Neural-network predictions for materials that may not exist.

tetragonal PdIr$_4$Pt$_3$ in #139 by ML-r2SCAN => formation energy from the elements 0.07 eV/atom
monoclinic Sr$_2$ZrF$_8$ in #12, (4 0 1)-oriented surface, from the bulk band edges by ML-r2SCAN => ionization energy 9.04 eV
La$_4$Rh$_3$ contact to silicon(001) by ML-r2SCAN with HSE06 band edges (remark: this method failed a lab check) => n-SBH 0.21 eV
tetragonal Ga$_3$SbAs$_2$ in #131, (2 1 2)-oriented surface by ML-r2SCAN+rVV10 => work function 4.73 eV
rhombohedral SiSn(BO$_3$)$_2$ in #148 by ML-r2SCAN => conduction-band effective mass 1.14 mₑ
monoclinic Hf$_4$CoAuP$_2$ in #6 by ML-r2SCAN => ħω_p 2.65 eV
orthorhombic dicalcium aluminate in #61, (1 0 0)-oriented surface by ML-r2SCAN+rVV10 => ionization energy 5.28 eV
lanthanum scandate–sodium antimonate heterointerface, (001) orientation, at the in-plane lattice constant of NaTaO$_3$ by an ML model of a dielectric-dependent hybrid with spin–orbit coupling (remark: this method failed a lab check) => valence band offset ΔE$_v$ (positive if lower in NaSbO$_3$) 0.96 eV